Estimated by a model fitted to DFT

compound & case & theory & remark & result \\
\hline
monoclinic zirconium dioxide & Si-Y pair (Si_O–Y_Zr) & estimated HSE06 & shallow levels aren't counted & transition level ε(-/2-) measured from the VBM 3.56 eV \\
alpha-aluminum oxide & C-Se pair (C_O–Se_O) & surrogate HSE06 & shallow levels aren't counted & transition level ε(3+/2+) measured from the VBM 1.92 eV \\
alpha-quartz silica & As-Sc pair (As_Si–Sc_Si) & ML-HSE06 & shallow levels aren't counted & transition level ε(+/0) measured from the VBM 0.56 eV \\